Approximate values from a learned model.

Cs3Sc3Ti2S10(11-2) surface [Cm]
functional: an ML model of the study of adsorption in HSE06+D4 (starting from r2SCAN's structures)
HSE06+D4 adsorption energy of hydrogen: -0.03 eV

Ru16Ni13(110) surface [I-43m]
functional: ML-RPBE
energy of nitrogen adsorption with the revised Perdew–Burke–Ernzerhof (RPBE) functional: -0.80 eV

Gd12Nb3VO28 [C2/m], (100) surface
functional: an ML model of the study of adsorption in HSE06+D4 (starting from r2SCAN's structures)
adsorption energy E_ads of H2O calculated using HSE06 with the D4 dispersion correction: -1.14 eV

ScTi4Si4Ni9Ge4 [C2/m], (40-1) surface
functional: ML-r2SCAN
ΔE_N* (r2SCAN): -1.65 eV